# Values estimated by a neural network for materials that may not exist (not first-principles results)

compound & symmetry & system & theory & remark & result \\
\hline
Fe3 Sn1 & Pm-3m, no. 221 & neutral Fe vacancy defect (v$_{Fe}$), Fe-rich & ML-r2SCAN meta-GGA & - & E$_{form}$ 0.88 eV \\
a-Al$_{0.52}$Y$_{0.3}$Si$_{0.18}$O$_{1.59}$ & - & - & an ML model of a learned potential & - & density 3.57 g/cc \\
a-Nb$_{0.42}$Ta$_{0.31}$Si$_{0.27}$O$_{2.365}$ & - & - & ML-r²SCAN with HSE06's shift & a learned potential made the glass; this method failed a lab check & predicted band gap energy by the Tauc method 4.44 eV \\
Be1 Mg1 O4 Zn2 & I-42m, no. 121 & - & ML-r²SCAN, quasi-harmonic to first order & - & average linear CTE at room temperature (r2SCAN) 5.0 ppm/K \\